Formula; Space group; Method; Double refraction
trigonal WLu₂O₆; P321, No. 150; ML-HSE06; 0.039
monoclinic BaHfAs₂O₈; C2/m, No. 12; ML-HSE06; 0.043
trigonal ZrSe₂O₈; P3̄1c, No. 163; ML-HSE06; 0.051
orthorhombic zinc nitride fluoride; Pnma, No. 62; ML-HSE06; 0.072
orthorhombic CdHgPCl; Pmma, No. 51; ML-r2SCAN and r2SCAN+rVV10; 0.154
monoclinic neodymium vanadate; C2/c, No. 15; ML-HSE06; 0.116
BaLa2Cr2Mo2O15; Cm; ML-HSE06; 0.090
orthorhombic CrBaCuO₄; Cmcm, No. 63; ML-HSE06; 0.292
monoclinic PtNiS₃; C2/m, No. 12; ML-r2SCAN and r2SCAN+rVV10; 1.195
rhombohedral Sc₄MgCaO₈; R3m, No. 160; ML-HSE06; 0.033
cubic Ca₆Si₂NCl; Fm3̄m, No. 225; ML-HSE06; 0.000
monoclinic WNdSr₂O₆; C2/m, No. 12; ML-r2SCAN+U and HSE06; 0.039
Ag8Zn3CoSc4F28; P-1; ML-HSE06; 0.016
monoclinic Ni₂Cu₃CrSr₆S₃O₉; C2, No. 5; ML-HSE06; 0.198
monoclinic ZrSrSi₂O₇; C2, No. 5; ML-r2SCAN; 0.049
tetragonal MgSrPF; P4/nmm, No. 129; ML-r2SCAN; 0.337
Sr3WN4; Pmn21; ML-r2SCAN; 0.048
trigonal Mo₂SrHgO₈; P3, No. 143; ML-r2SCAN; 0.085
triclinic ordered Mg₀.₅Cd₀.₅Br₂; P1̄, No. 2; ML-r2SCAN and r2SCAN+rVV10; 0.095
orthorhombic MgB₂C₂; Pnnm, No. 58; ML-r2SCAN; 0.707
CsCa(CO3)F; P-62m; ML-HSE06; 0.089
K2CdAg4S4; Ibam; ML-r2SCAN; 0.118
orthorhombic Ge₂C; Pnma, No. 62; ML-r2SCAN; 0.301
trigonal MgSi₉C₉; P3m1, No. 156; ML-r2SCANh, of the electrons alone, at long wavelengths; 0.071
tetragonal Al₄Si₂SeS; I4̄, No. 82; ML-HSE06; 0.054
triclinic Zr₅YCaCs₁₁As₁₂; P1, No. 1; ML-r2SCAN, of the electrons alone, at long wavelengths; 0.438
monoclinic Pd₂KH₃P₂S₈F₂; C2/m, No. 12; ML-HSE06; 0.353
monoclinic Hg₂MnBa₆F₁₈; P2₁/c, No. 14; ML-HSE06; 0.010
triclinic Nb₄Ba₅Se₆O₃₃; P1̄, No. 2; ML-r2SCAN; 0.083
monoclinic CdNa₂SiOS₃; Cm, No. 8; ML-r2SCAN; 0.172
orthorhombic ZnK₂S₂; Ibam, No. 72; ML-r2SCAN; 0.179
cubic Ag₂FeCrTlRb₃F₁₂; Fm3̄m, No. 225; ML-HSE06; 0.000